Compound; Symmetry; Theory; Remark; Result
lead nickel vanadate; R-3; ML-r²SCAN; -; direction-averaged coefficient of linear thermal expansion (CLTE) at 300 K 11 10⁻⁶/K
stack with a mixed oxide of germanium (50%) and niobium (50%) between amorphous SiO₂ and amorphous HfO₂; -; ML-r²SCAN; "a learned potential made the glass; this method failed a lab check; the HfO2 is largely crystalline"; threshold voltage shift -0.15 V